At the ML-r²SCAN level, Ag8Li3Sn [C2/m] shows a bulk modulus B of 71 GPa.